Rough figures, taken from calculations and perturbed at random.

With exchange and correlation described by approximate DFT (r2SCAN), the barrier to long-range migration in three dimensions for Be migration by the interstitial mechanism in Sc2O3 (Ia-3, bixbyite, charge +2) is 1.60 eV.
Here the conduction band step from In<sub>0.25</sub>Al<sub>0.75</sub>As<sub>0.1875</sub>P<sub>0.8125</sub> to AlAs<sub>0.75</sub>P<sub>0.0625</sub>Sb<sub>0.1875</sub> for the junction between In<sub>0.25</sub>Al<sub>0.75</sub>As<sub>0.1875</sub>P<sub>0.8125</sub> and AlAs<sub>0.75</sub>P<sub>0.0625</sub>Sb<sub>0.1875</sub> on a (001) GaAs substrate is given by approximate HSE06 + SOC as 0.21 eV.
Our approximate r²SCAN+rVV10 estimate of the work of separation W<sub>sep</sub> for Fm-3m InTe(100) on Fd-3m SrPd2(100) is about 1.5 J m-2.
In approximate r²SCAN (VASP, relaxed), the change in electron barrier height (ΔΦ<sub>B</sub>,n) associated with Sb for Ge in plane 4 (site 3, with 1 Ge and 3 Si as neighbours) at a contact of amorphous Ti0.50(Si,Ge)0.50 on Si0.5Ge0.5, sample 2 is about -0.36 eV.
